Rough figures, taken from calculations and perturbed at random

silicon, point defect Zn(Si) by approximate HSE06 => Ec − ε(-/2-) 0.37 eV
monoclinic hafnium oxide (#14), Ca(Hf)-Y(Hf) associate by approximate HSE06 (remark: the host may rearrange around Ca_Hf–Y_Hf(0); the host may rearrange around Ca_Hf(0)) => complex binding energy (energy released on pairing) for (Ca(Hf)–Y(Hf))^{×} from Ca(Hf)^{×} + Y(Hf)^{×} 1.08 eV
alpha-quartz silica (#154), S(O)-F(i) associate by approximate HSE06 => Ec − ε(0/-) 4.23 eV
monoclinic ZrO2 (P21/c), Ca on Zr's site next to N on O's site by approximate HSE06 (remark: the host may rearrange around Ca_Zr(0); the host may rearrange around N_O(+3)) => complex binding energy (energy released on pairing) for (Ca(Zr)–N(O))^{•••} from Ca(Zr)^{×} + N(O)^{•••} 2.77 eV
corundum alumina, Cl(i) migration, charge state +1 by approximate r²SCAN => 3D migration barrier 1.78 eV
gallium nitride, Cd(Ga)-V(Ga) associate by approximate HSE06 (remark: Cd_Ga–v_Ga(0) can rearrange into a lower defect; the host may rearrange around Cd_Ga–v_Ga(0); Cd_Ga–v_Ga can rearrange into a lower defect) => complex binding energy (energy released on pairing) for neutral defects 0.98 eV